Estimates for ideal, clean interfaces

## tetragonal ZrS(001) grown on tetragonal TiAl(101)
surrogate r2SCAN+rVV10 results
work of separation: 1.72 J/m²

## Pm-3m YMg(100) on Cmcm Gd3NbO7(010)
surrogate r2SCAN+rVV10 results
remark: this method failed a lab check: work of separation
work of separation: 1.54 J/m²

## tetragonal MoO₂(101) grown on rhombohedral InBO₃(101̄1)
surrogate r2SCAN+rVV10 results
remark: this method failed a lab check: work of separation
work of separation: 1.46 J/m²

## Pm-3m Ti3AlN(100) on Fm-3m Cu(111)
surrogate r2SCAN+rVV10 results
work of separation: 3.2 J/m²

## cubic HoRh(111) grown on hexagonal WC(101̄0)
surrogate r2SCAN+rVV10 results
work of separation: 3.88 J/m²

## cubic Cu(111) grown on orthorhombic Ag₂BaSnS₄(010)
surrogate r2SCAN+rVV10 results
remark: this method failed a lab check: work of separation
work of separation: 1.32 J/m²

## cubic ScB₁₂(110) grown on rhombohedral KSmS₂(101̄4)
surrogate r2SCAN+rVV10 results
remark: this method failed a lab check: work of separation
work of separation: 1.33 J/m²

## orthorhombic PdSi(011) grown on hexagonal YbSi₂(112̄0)
surrogate r2SCAN+rVV10 results
work of separation: 1.87 J/m²

## cubic Mo(111) grown on cubic Ir₃Ge₇(110)
surrogate r2SCAN+rVV10 results
work of separation: 3.75 J/m²

## hexagonal Hf₃Al₃C₅(0001) grown on cubic SrCl₂(111)
surrogate r2SCAN+rVV10 results
remark: this method failed a lab check: work of separation
work of separation: 0.73 J/m²

## tetragonal AcOCl(001) grown on trigonal CaZn₂As₂(0001)
surrogate r2SCAN+rVV10 results
work of separation: 0.28 J/m²

## rhombohedral HgIn(011̄2) grown on cubic ScRh₃(111)
surrogate r2SCAN+rVV10 results
work of separation: 2.65 J/m²

## hexagonal Pt₂B(0001) grown on hexagonal WSe₂(0001)
surrogate r2SCAN+rVV10 results
remark: this method failed a lab check: work of separation
work of separation: 0.75 J/m²

## cubic Ni₃Ge(110) grown on trigonal Ba₃MgNb₂O₉(112̄0)
surrogate r2SCAN+rVV10 results
remark: this method failed a lab check: work of separation
work of separation: 1.54 J/m²

## hexagonal MoN(101̄0) grown on cubic Fe₃Si(110)
surrogate r2SCAN+rVV10 results
work of separation: 3.83 J/m²

## tetragonal GeO₂(100) grown on orthorhombic GeSe(100)
surrogate r2SCAN+rVV10 results
work of separation: 0.32 J/m²

## cubic GaN(110) grown on tetragonal PrOI(001)
surrogate r2SCAN+rVV10 results
work of separation: 0.29 J/m²

## monoclinic NbAs₂(201̄) grown on HfO₂(100) (Pca2₁)
surrogate r2SCAN+rVV10 results
remark: this method failed a lab check: work of separation
work of separation: 1.02 J/m²

## hexagonal CuS(0001) grown on orthorhombic AgCuS(001)
surrogate r2SCAN+rVV10 results
remark: this method failed a lab check: work of separation
work of separation: 0.98 J/m²

## Pb(001) coating on PtSi(210) (MnP structure)
surrogate r2SCAN+rVV10 results
remark: this method has passed no lab check, and failed one on pairs that react
work of separation: 1.37 J/m²

## Ce(111) coating on NbO(110) (niobium monoxide structure)
surrogate r2SCAN+rVV10 results
remark: this method has passed no lab check, and failed one on pairs that react
work of separation: 3.15 J/m²

## P4/mmm MnPt(001) on F-43m InP(100)
surrogate r2SCAN+rVV10 results
remark: this method failed a lab check: work of separation
work of separation: 2.43 J/m²

## cubic SnTe(100) grown on tetragonal ZnSb₂O₆(100)
surrogate r2SCAN+rVV10 results
work of separation: 0.94 J/m²

## Ca(001) coating on Ti₂N(101) (anti-rutile structure)
surrogate r2SCAN+rVV10 results
remark: this method has passed no lab check, and failed one on pairs that react
work of separation: 1.8 J/m²